Output of a DFT surrogate for known or invented materials.

ML-r2SCAN+rVV10 predicts that TiAl(101) bonded to NaTaO3(010) (remark: this method failed a lab check) has an interface separation energy of 0.9 J/m^2.
ML-r2SCAN+rVV10 gives CoAl(110) bonded to GaN(11−20) (remark: this method failed a lab check) an interface separation energy of 2.1 J/m^2.
ML-r2SCAN+rVV10 predicts that Fe(110) on CaMoO4(112) (scheelite structure) (remark: this method failed a lab check) has an interface separation energy of 1.2 J/m^2.
ML-r2SCAN+rVV10 predicts that Ag(001) bonded to NiSi(210) (remark: this method failed a lab check) has an interface separation energy of 2.2 J/m^2.
ML-r2SCAN+rVV10 gives Tl(0001) bonded to YOF(0001) (remark: this method failed a lab check) an interface separation energy of 0.3 J/m^2.
ML-r2SCAN+rVV10 gives Pt3Sn(111) bonded to NbB(010) (remark: this method failed a lab check) an interface separation energy of 4.4 J/m^2.
ML-r2SCAN+rVV10 predicts that Nb(110) bonded to Sc2Si2O7(111) (remark: this method failed a lab check) has an interface separation energy of 1.8 J/m^2.
ML-r2SCAN+rVV10 gives Ca(001) on Pt2Si(112) (ThH2 structure) (remark: this method failed a lab check) an interface separation energy of 2.8 J/m^2.
ML-r2SCAN+rVV10 predicts that Mg(0001) bonded to V-terminated V3Si(001) (remark: this method failed a lab check) has an interface separation energy of 2.3 J/m^2.
ML-r2SCAN+rVV10 gives NiAl(110) bonded to MgWO4(−111) (remark: this method failed a lab check) an interface separation energy of 0.8 J/m^2.
ML-r2SCAN+rVV10 gives Ir(001) bonded to B-terminated Ta2B(001) (remark: this method failed a lab check) an interface separation energy of 5.9 J/m^2.
ML-r2SCAN+rVV10 gives Ba(110) on Ti-ended Ti3SiC2(0001) (312 MAX structure) (remark: this method failed a lab check) an interface separation energy of 1.9 J/m^2.
ML-r2SCAN+rVV10 gives Zn(0001) bonded to KBr(110) (remark: this method failed a lab check) an interface separation energy of 0.3 J/m^2.
ML-r2SCAN+rVV10 predicts that CuPd(110) bonded to Ti-terminated CaTiO3(010) (remark: this method failed a lab check) has an interface separation energy of 1.3 J/m^2.
ML-r2SCAN+rVV10 gives Cu(111) on LaPO4(010) (monazite structure) (remark: this method failed a lab check) an interface separation energy of 0.6 J/m^2.
ML-r2SCAN+rVV10 gives Ir(111) bonded to Al-terminated Ti2AlC(0001) (remark: this method failed a lab check) an interface separation energy of 4.9 J/m^2.